- BaMg3Fe3 in Pmmn: ML-DFT-r2SCAN estimated bandgap energy 0.00 eV
- intermetallic MgCuAg10Pd3 in P42/mmc: ML-DFT-r2SCAN estimated bandgap energy 0.00 eV
- magnesium rhodium zinc silicide (MgRh2Zn3Si2) in P3m1: ML-DFT-r2SCAN estimated bandgap energy 0.00 eV
- Ge13H12I2N4OZn in P-1: ML-r2SCAN+rVV10 estimated bandgap energy 1.68 eV